Predictions of a model fitted to DFT for real and hypothetical materials

crystal & space group & theory & result \\
\hline
Nb₂InPt₆ & C2/m, #12 & ML-DFT-r2SCAN & Drude plasma energy ħΩ_p 3.1 eV \\
V₆Cr₅Ga & Immm, #71 & ML-DFT-r2SCAN & r2SCAN plasma frequency 3.5 eV \\
NiRu₂Pd & R3̄m, #166 & ML-DFT-r2SCAN & Drude plasma energy ħΩ_p 6.3 eV \\
Y₅ZnSb₄ & I4/m, #87 & ML-DFT-r2SCAN & Drude plasma energy ħΩ_p 2.2 eV \\
V4AlC2S & P-6m2 & ML-DFT-r2SCAN & Drude plasma energy ħΩ_p 3.6 eV \\
TaAl2Ga4C3 & P-4m2 & ML-DFT-r2SCAN & Drude plasma energy ħΩ_p 4.6 eV \\
Ca₂Zn₃Cd₂ & C2/m, #12 & ML-DFT-r2SCAN & Drude plasma energy ħΩ_p 5.2 eV \\
La₂RuPdAl₄ & Amm2, #38 & ML-DFT-r2SCAN & Drude plasma energy ħΩ_p 3.4 eV \\
Ti₄C & Cmce, #64 & ML-DFT-r2SCAN & Drude plasma energy ħΩ_p 2.1 eV \\
dicobalt phosphide & P6̄2m, #189 & ML-DFT-r2SCAN & Drude plasma energy ħΩ_p 1.5 eV \\
Ba₄CuSi₇Rh₁₂ & P6/mmm, #191 & ML-DFT-r2SCAN & r2SCAN plasma frequency 3.2 eV \\
Ca₂LaSnPF₅ & P3m1, #156 & ML-DFT-r2SCAN & Drude plasma energy ħΩ_p 2.6 eV \\